Estimated by a model fitted to DFT

With ML-HSE06, we obtain for the 1NN complex of Fe at a site normally held by Al with Nb on the Al sublattice in alpha-Al2O3 (R-3c) an association energy for Fe_Al(+1) + Nb_Al(+2) → Fe_Al–Nb_Al(+3) of -0.69 eV. Calculations on an empty N lattice site in the first coordination shell of Zr occupying one B site in c-BN with ML-HSE06 yield a binding energy evaluated at the valence band's top of 0.4 eV. Calculations on P on O's site next to Ti on La's site in hexagonal La2O3 with ML-HSE06 yield a complex binding energy for total charge -1 of 0.88 eV. Calculations on Mo at a site normally held by In immediately neighbouring interstitial H in bixbyite In2O3 (Ia-3) with ML-HSE06 (remark: shallow levels aren't counted) yield a location of ε(+2/+1) above the valence band edge of 2.59 eV. With estimated HSE06, we obtain for a nearest-neighbor pair of Nb substituting for Hf and substitutional Nb on the Hf sublattice in monoclinic HfO2 a binding energy (positive if they attract) (Fermi level at mid-gap) of -0.13 eV. With ML-HSE06, we obtain for the first-neighbour pair formed by a single Y atom replacing Ga and Al substituting for Zn in InGaZnO4 (P2/m) (an ordered alloy) an association energy for Al_Zn(+1) + Y_Ga(0) → Al_Zn–Y_Ga(+1) of 0.07 eV. Calculations on the nearest-neighbour pair of substitutional Zr on the Mg site and Sn at a site normally held by Mg in rock-salt MgO with estimated HSE06 yield a binding energy associated with Sn_Mg(+2) + Zr_Mg(+2) → Sn_Mg–Zr_Mg(+4) of -1.7 eV. Calculations on the Bi_Si-Na_i pair in Si-I with estimated HSE06 (remark: shallow levels aren't counted) yield a (+1/0) level measured from the valence band maximum of 0.95 eV. Calculations on Pt on C's site next to interstitial F in 4H-SiC (P63mc) with ML-HSE06 yield a fixed-charge binding energy for Pt_C(+1) + F_i(+1) → Pt_C–F_i(+2) of 1.61 eV. With ML-estimated HSE06, we obtain for Fe occupying one B site as a nearest neighbour of Re occupying one B site in zinc-blende BAs (remark: shallow levels aren't counted) a position of the 0/-1 level above the VBM of 1.53 eV. With ML-estimated r2SCAN, we obtain for Cl on O moving with a neighbouring V_O, q = +3 in Sc2O3 (bixbyite) a hopping barrier for long-range diffusion of 1.64 eV. With surrogate HSE06, we obtain for the Na-on-Ga substitution and a vacancy on the Ga sublattice on neighbouring sites in zinc-blende GaAs (remark: shallow levels aren't counted) a 0/-1 thermodynamic level (from VBM) of 0.34 eV. With estimated HSE06, we obtain for Na substituting for Zr in the first coordination shell of one Ta atom in place of a host Zr atom in monoclinic ZrO2 a pair binding energy for a Fermi level at the conduction band's bottom of 0.15 eV. With ML-estimated HSE06, we obtain for the Se_O-V_Be pair in wurtzite BeO (P63mc) (remark: shallow levels aren't counted) a ε(-1/-2) referenced to the valence band edge of 4.32 eV. With estimated HSE06, we obtain for Hf interstitial [+4] in bixbyite Y2O3 a migration energy of 2.04 eV. Calculations on a N_i interstitial beside a Cl interstitial in rutile SnO2 with ML-estimated HSE06 yield a binding energy (positive if they attract) (Cl_i(+1) + N_i(+1) → Cl_i–N_i(+2)) of 0.28 eV. With estimated HSE06, we obtain for a nearest-neighbor pair of substitutional tin on the aluminum sublattice and a beryllium atom occupying an aluminum site in wurtzite AlN (P63mc) (remark: shallow levels aren't counted) a (0/-2) level measured from the valence band maximum of 4.96 eV. Calculations on C on O's site next to Mo on Ga's site in β-Ga2O3 with estimated HSE06 yield a binding energy when E_F lies at the conduction band's bottom of 0.88 eV. Calculations on a complex of a single Li atom replacing Al and substitutional Be on the Al site at nearest-neighbour separation in zinc-blende AlAs with surrogate HSE06 yield a complex binding energy, Be_Al(-1) + Li_Al(-2) → Be_Al–Li_Al(-3) of -0.76 eV. Calculations on N migration by the interstitial mechanism in HfSiO4 (I41/amd) (zircon-type, charge +1) with surrogate r2SCAN yield an energy barrier for diffusion (excluding formation) of 1.94 eV. With estimated HSE06, we obtain for Se at a site normally held by O as a nearest neighbour of the Si monovacancy in α-quartz SiO2 a pair binding energy (Se_O(0) + v_Si(-2) → Se_O–v_Si(-2)) of 4.78 eV. Calculations on a niobium atom occupying a silicon site paired with substitutional oxygen on the nitrogen sublattice in sinoite (Si2N2O) with surrogate HSE06 yield an association energy for Nb_Si(-1) + O_N(-1) → Nb_Si–O_N(-2) of 0.68 eV. Calculations on Sb on Co moving with a neighbouring V_Co in fluorite-type CoSi2 with ML-predicted r2SCAN yield a migration barrier of 2.82 eV. With surrogate r2SCAN, we obtain for Re on interstitial sites with charge 0 in zinc-blende ZnSe a migration barrier of 0.73 eV.